Estimated by a model fitted to DFT

the L10 MnPt(001)/defect chalcopyrite ZnAl$_2$Se$_4$(100) interface was studied in ML-r2SCAN+rVV10 (remark: this method failed a lab check: work of separation), where its separation work equals 1.5 J/m².
Within ML-r2SCAN+rVV10, the monoclinic MoO$_2$(010)/body-centered tetragonal In(101) interface is found to have a separation work of 0.71 J/m².
Pm-3m TiIr3(110) on R-3m Ca2AsI(10-14) was studied in ML-r2SCAN+rVV10 (remark: this method failed a lab check: work of separation), where its separation work equals 1.84 J/m².
Within ML-r2SCAN+rVV10, the cubic NaCl(110)/monoclinic InTaO$_4$(010) interface is found to have a separation work of 0.5 J/m².
Within ML-r2SCAN+rVV10, the rosiaite-type PbSb$_2$O$_6$(11$\bar{2}$0)/orthorhombic PbO(100) interface is found to have a separation work of 0.46 J/m².
Fm-3m Cu(111) on Fd-3m LaPt2(100) was studied in ML-r2SCAN+rVV10, where its separation work equals 2.82 J/m².
Within ML-r2SCAN+rVV10, Ni(001) on Ca-ended CaSnO$_3$(010) (remark: this method failed a lab check: a work of adhesion's change between two substrates) is found to have an ideal work of separation (W$_{sep}$) of 1.37 J/m².
Within ML-r2SCAN+rVV10, the marcasite-type NiSb$_2$(010)/scheelite CaWO$_4$(001) interface (remark: this method failed a lab check: work of separation) is found to have a separation work of 0.32 J/m².
Within ML-r2SCAN+rVV10, the cubic TbHg(100)/defect chalcopyrite ZnAl$_2$Te$_4$(100) interface (remark: this method failed a lab check: work of separation) is found to have a separation work of 1.7 J/m².
the β-Mg$_2$V$_2$O$_7$(010)/tetragonal RbAlF$_4$(001) interface was studied in ML-r2SCAN+rVV10, where its separation work equals 0.15 J/m².
Cmcm ZrGe2(010) on P3121 BeF2(10-10) was studied in ML-r2SCAN+rVV10 (remark: this method failed a lab check: work of separation), where its separation work equals 0.68 J/m².
Within ML-r2SCAN+rVV10, the cubic Mo$_3$Si(110)/zircon-type CaCrO$_4$(101) interface (remark: this method failed a lab check: work of separation) is found to have a separation work of 2.27 J/m².